Output of a DFT surrogate for materials that may not exist (not calculations):

When the (110) surface of Mg7PtMo16O32 (Fmm2) (from the bulk band edges) is calculated with ML-r²SCAN+U, the ionization potential is 4.58 eV. When the (100) surface of Ag$_{3}$TaSe$_{4}$ (P$\bar{4}$3m, no. 215) (from the bulk band edges) is calculated with ML-DFT-r2SCAN, the ionization potential is 4.54 eV. We ran ML-DFT-HSE06 on the (010) surface of BaSi3Ag2SnTeS10 (P-1) (from the bulk band edges) and found that its ionization potential is 5.97 eV. We ran ML-DFT-HSE06 on the (-111) surface of TiSnWO7 (P-1) (from the bulk band edges) and found that its ionization potential is 9.02 eV. We ran ML-DFT-r2SCAN on the (210) surface of Ca$_{3}$GeTe$_{4}$ (Pmn2$_{1}$, no. 31) (from the bulk band edges) and found that its ionization potential is 4.83 eV. We ran ML-DFT-HSE06 on the (001) surface of Ba$_{2}$SnTe$_{2}$Se$_{2}$ (P2$_{1}$/m, no. 11) (from the bulk band edges) and found that its ionization potential is 3.96 eV. We ran ML-DFT-r2SCAN on the (110) Mg<sub>30</sub>NaO<sub>32</sub>Y surface (P4/mmm) (from the bulk band edges) and found that its ionization potential is 5.00 eV. We ran ML-r²SCAN+rVV10 on the (110) surface of cesium selenide (Fm$\bar{3}$m, no. 225) (from the bulk band edges) and found that its ionization potential is 3.36 eV. When the (10$\bar{1}$) surface of SrGeSiS$_{4}$ (P2$_{1}$/m, no. 11) (from the bulk band edges) is calculated with ML-r²SCAN+rVV10, the ionization potential is 5.47 eV. We ran ML-DFT-HSE06 on the (100) surface of CdAlGeAs$_{3}$ (C2, no. 5) (from the bulk band edges) and found that its ionization potential is 5.31 eV. When the (100) surface of Sb2Te3 (Pnma) (from the bulk band edges) is calculated with ML-DFT-HSE06, the ionization potential is 4.92 eV. We ran ML-r²SCAN+U on the (11-20) surface of NiSnO3 (R-3) (from the bulk band edges) and found that its ionization potential is 7.61 eV. We ran ML-DFT-HSE06 on the (001) surface of Ca$_{15}$NbSn$_{3}$S$_{2}$O$_{18}$ (P$\bar{1}$, no. 2) (from the bulk band edges) and found that its ionization potential is 3.71 eV. We ran ML-DFT-HSE06 on the (010) surface of Ba$_{2}$NbF$_{8}$ (Pnma, no. 62) (from the bulk band edges) and found that its ionization potential is 5.04 eV. When the (20$\bar{2}$1) surface of BaCa$_{3}$Se$_{4}$ (P6$_{3}$mc, no. 186) (from the bulk band edges) is calculated with ML-r²SCAN+rVV10, the ionization potential is 4.66 eV. When the (010) surface of AgCrF$_{7}$ (Pnma, no. 62) (from the bulk band edges) is calculated with ML-DFT-r2SCAN, the ionization potential is 8.63 eV. We ran ML-DFT-r2SCAN on the (001) surface of Al$_{24}$ZrGe$_{4}$TcO$_{48}$ (P2, no. 3) (from the bulk band edges) and found that its ionization potential is 6.44 eV. When the (112) surface of Sc$_{2}$Mn$_{3}$FeF$_{20}$ (P2$_{1}$, no. 4) (from the bulk band edges) is calculated with ML-DFT-r2SCAN, the ionization potential is 9.30 eV. When the (101) surface of InGaS$_{3}$ (Pnma, no. 62) (from the bulk band edges) is calculated with ML-r²SCAN+rVV10, the ionization potential is 6.55 eV. We ran ML-DFT-r2SCAN on the (20$\bar{3}$) surface of Ba$_{2}$LaNbO$_{6}$ (C2/m, no. 12) (from the bulk band edges) and found that its ionization potential is 5.38 eV. When the (111) surface of Ca$_{2}$ZrTe$_{4}$ (Pbam, no. 55) (from the bulk band edges) is calculated with ML-DFT-HSE06, the ionization potential is 4.71 eV. When the (012) surface of ruthenium tetraphosphide (P$\bar{1}$, no. 2) (from the bulk band edges) is calculated with ML-DFT-HSE06, the ionization potential is 5.67 eV. When the (001) surface of Sn$_{4}$Bi$_{2}$TeO$_{8}$ (P$\bar{1}$, no. 2) (from the bulk band edges) is calculated with ML-r²SCAN+U, the ionization potential is 4.87 eV. When the (31$\bar{1}$) surface of NaRuO(AsO$_{4}$) (C2/c, no. 15) (from the bulk band edges) is calculated with ML-DFT-r2SCAN, the ionization potential is 5.96 eV.